Estimates, from a fitted model

For each compound: ML-estimated longitudinal sound velocity [m/s]; ML-estimated bulk modulus [GPa]; ML-estimated volume per atom [Å³/atom]
Sm2Mn3Ag9P7 (samarium manganese silver phosphide) is 4324, 90, 17.75
CaMg(SiS3)2 is 5584, 46, 21.3
intermetallic Mg0.15In0.85 is 2811, 41, 25.3
Ge0.8265Si0.0435Mn0.05Sb0.08Te is 3139, 35, 27.9
Na2Cd0.8Mg0.2Ge2S6 is 3770, 28, 23.9